Machine-learning estimates, not calculations

surrogate r²SCAN+rVV10 gives Y2C(0001) grown on body-centered cubic W(110) a work of separation per unit area of 3.21 J/m².
surrogate r²SCAN+rVV10 gives Rh(111) on PbF2(111) (fluorite structure) (remark: this method failed a lab check: a work of adhesion's change between two substrates) an interface separation energy of 0.92 J/m².
surrogate r²SCAN+rVV10 predicts that AlN(10-10) grown on Sm2O2S(01-11) has a work of separation per unit area of 1.54 J/m².
surrogate r²SCAN+rVV10 predicts that NbGa3(101) grown on Mg2Sn(110) (remark: this method failed a lab check: work of separation) has a work of separation per unit area of 1.81 J/m².